Estimates for ideal, clean interfaces

ML-predicted r2SCAN+rVV10 run on Pm-3m SrHg(100) on Fm-3m Co2MnAl(100) finished: work per unit area to separate the interface into two free surfaces = 2.6 J/m2
ML-predicted r2SCAN+rVV10 run on Fm-3m MgS(100) on Fm-3m CaS(100) finished: work per unit area to separate the interface into two free surfaces = 0.4 J/m2
ML-predicted r2SCAN+rVV10 run on Cr(110) (Im-3m)/MnPt(110) (P4/mmm) interface finished: work per unit area to separate the interface into two free surfaces = 4.2 J/m2
ML-predicted r2SCAN+rVV10 run on RuAl(110) on Nb2O5(100) (B-type pentoxide structure) (remark: this method failed a lab check: a work of adhesion's change between two substrates) finished: reversible work per unit area to separate the interface into two free surfaces = 1.5 J/m2
ML-predicted r2SCAN+rVV10 run on Lu(10-10) (P6_3/mmc)/HfB2(0001) (P6/mmm) interface finished: work per unit area to separate the interface into two free surfaces = 5.5 J/m2
ML-predicted r2SCAN+rVV10 run on YNi2(111) (Fd-3m)/Zr5Al3C(0001) (P6_3/mcm) interface finished: work per unit area to separate the interface into two free surfaces = 4.3 J/m2
ML-predicted r2SCAN+rVV10 run on IrGe(011) (Pnma)/SnO2(101) (P4_2/mnm) interface (remark: this method failed a lab check: work of separation) finished: work per unit area to separate the interface into two free surfaces = 1.4 J/m2
ML-predicted r2SCAN+rVV10 run on PtSi(101) (Pnma)/LaGa2(0001) (P6/mmm) interface finished: work per unit area to separate the interface into two free surfaces = 2.9 J/m2